Estimated by a model fitted to DFT

surrogate hybrid DFT (HSE06) predicts that the Cd–N complex (CdLa–NO) in hexagonal La2O3 (space group P-3m1) has a binding energy (positive if they attract) (Cd_La(-1) + N_O(+5) → Cd_La–N_O(+4)) of 2.15 eV. surrogate hybrid DFT (HSE06) gives the As–Pd complex (AsC–PdC) in 4H-SiC (remark: shallow levels aren't counted) a transition level below conduction band (+3/+2) of 3.07 eV. ML-estimated DFT (r2SCAN) gives migration of the Bi interstitial in BN (space group F-43m) (zinc-blende, 1+ charge state) a migration barrier of 2.67 eV. ML-estimated hybrid DFT (HSE06) gives a defect pair of an interstitial Cr atom and an interstitial vanadium atom in Si-I a binding energy (positive if they attract) (Cr_i(+1) + vanadium_i(+1) → Cr_i–vanadium_i(+2)) of 0.33 eV. estimated hybrid DFT (HSE06) predicts that the Se–Fe complex (Se_O–Fe_i) in alpha-quartz SiO2 (space group P3221) has a binding energy (positive if they attract) (Se_O(0) + Fe_i(-1) → Se_O–Fe_i(-1)) of 0.75 eV. estimated hybrid DFT (HSE06) gives In on Hf's site next to a vacancy of Hf in monoclinic HfO2 (space group P21/c) a binding energy (positive if they attract) (Fermi level at the conduction band's bottom) of -0.66 eV. ML-hybrid DFT (HSE06) predicts that the Fe–Ga complex (FeIn–GaZn) in InGaZnO4 (space group P2/m) (an ordered alloy) has a binding energy (positive if they attract) (Fe_In(-1) + Ga_Zn(+1) → Fe_In–Ga_Zn(0)) of 0.42 eV. surrogate hybrid DFT (HSE06) gives Fe migration by the vacancy mechanism in Al2O3 (space group R-3c) (corundum, on Al's site, paired with a vacancy of Al, charge -4) a migration barrier of 2.32 eV.